Estimates, from a fitted model

Columns: ML-estimated formation enthalpy [eV atom⁻¹]; ML-estimated highest Raman-active frequency [cm^-1]
Sc2O2N2 is -2.43 990
Ca3P2 is -1.28 300
MgO2 is -2.08 890
TbSBr is -2.30 300
Pb4Sn5 is -0.01 110
Si2Mn is -0.28 480
Yb6Cs8O49 is -1.20 1200
Fe6Sr4SO16 is -2.28 900
ZrCu4 is -0.14 270
ZrCs2I6 is -1.47 190
HPdN is 0.09 2000
PtFe2K2Br10 is -0.99 280
LiNaO is -1.74 470
Ta5I3 is -0.28 220
Tm2SeS2 is -2.30 290
SePt is -0.32 270